Surrogate-model predictions for materials that may not exist (not simulated directly).

When Tb4Ir7Ge6 in Im-3m, no. 229 is calculated with ML-r2SCAN meta-GGA (remark: 4f levels left out), the predicted band gap is 0.00 eV.